compound & space group & theory & predicted energy band gap [eV] \\
\hline
CoInF$_6$ & P1 & ML-DFT-HSE06 & 4.04 \\